Estimates, from a fitted model

Columns: ML-estimated band gap [eV]; ML-estimated Debye characteristic temperature [K]; ML-estimated enthalpy of formation [eV/atom]; ML-estimated rigidity modulus [GPa]
Cu2GeSe2.28S0.72: 1.1 260 -0.31 26.0
K2.96Rb0.04MoO4F: 4.7 264 -2.4 14.0
Li10Mo3BO12F7: 4.4 409 -2.6 25.1
K3Ta3(BiSe6)2: 1.1 152 -0.8 12.4
CaSiP2: 2.1 383 -0.8 30.7
Ba2SnSe2S2: 2.2 185 -1.6 16.0
Mg0.01Zn0.99Hg2SeS6: 2.1 203 -0.31 17.0
Zn1.9Be1.1P2: 1.6 443 -0.40 52
antimony monophosphide: 0.8 253 -0.04 28.2
NaBe2B0.97Au0.03O3F2: 6.4 562 -3.0 38.5
Gd0.98Eu0.02H3O3: 5.7 390 -2.1 32.1
InAg3Se3: 1.0 154 -0.32 12.5
Na0.38Li1.62MoO4: 4.4 416 -2.2 26.7
CoSe5: 1.1 216 -0.18 21.1
Cl5Cr3S3Tl2: 1.4 214 -1.1 19.0
Na0.94K0.06YbSe2: 1.9 216 -1.8 22.5
hexagonal Ti0.8AlS1.2N (space group P63/mmc): 1.5 527 -1.5 67
CsBaF0.05As0.95S4: 2.9 169 -1.2 9.1
Hg3PtW2SO12: 2.9 198 -1.4 20.4
YbMoF9: 4.1 247 -3.1 16.3
CdS2O5: 4.5 260 -1.4 14.2
Sr2NdGaTe5: 1.2 182 -1.4 17.3
BN5O14: 4.3 272 -0.40 8.9
Zn4Ta2O9: 4.3 390 -2.4 55